Machine-learning estimates (not first-principles results)

| Formula | Method | Mass density ρm [g/cm3] |
|---|---|---|
| amorphous GeSbSe (atomic ratio Ge:Sb:Se = 31:13:56) | an ML model of a learned potential | 4.71 |
| amorphous Al56As42Ti2 oxynitride with 32% N | an ML model of a learned potential | 3.63 |